Take the ML-estimated formation enthalpy of FeAs2O4 to be -1.39 eV/atom.

Take the ML-estimated formation enthalpy of Ca2SiO3 to be -3.37 eV/atom.

Take the ML-estimated formation enthalpy of Ce4Cr3S11 to be -1.69 eV/atom.

Take the ML-estimated formation enthalpy of K4Mg3F10 to be -3.58 eV/atom.